Predictions of a model fitted to DFT for real and hypothetical materials (not first-principles results).

When a (1 1 0)-oriented Ag₂HfGeO₅ surface (space group #76) (from the bulk band edges) is calculated with ML-r²SCAN+U, the ionisation energy is 6.0 eV.
We ran ML-r²SCAN on Nb7In2Hg6Pd14Au6 (space group I-4m2) and found that its incompressibility is 139 GPa.
When amorphous 52Nb₂O₅-48Bi₂O₃ (mol%) is calculated with ML-r²SCAN+rVV10 (remark: a learned potential made the glass), the mass density (ρ) is 6.5 g/cm³.
When amorphous B0.8Hf0.2O1.6 on GaN is calculated with ML-r²SCAN with hybrid band edges (remark: a learned potential made the glass; this method failed a lab check), the ΔEc (insulator minus the semiconductor) is 3.8 eV.
We ran ML-r²SCAN+rVV10 with HSE06 band edges on the NiAl(110)–YVO₄(100) interface and found that its n-type Schottky barrier height is 0.3 eV.
We ran ML-r²SCAN on crystalline Mo₃TiC₄ in contact with ZrO₂ (remark: a learned potential made the glass) and found that its unrelaxed Wad is 1.4 J m-2.
We ran ML-r²SCAN on Ba₂C₂In₃ (space group #12) and found that its unscreened plasma frequency is 3.1 eV.
When CoPdGa2O6 (space group Cmmm) is calculated with ML-HSE, the electronic contribution to the dielectric constant is 5.8.